crystal; space group; method; result
FeAu5Ge6; P-31m; ML-r2SCAN; absorption of a small sphere in water (400 to 700 nm) 11.5 μm²/μm³
Mn9Zn2Au; P4/mmm, tetragonal; ML-r2SCAN; width of hyperbolic range 0.000 eV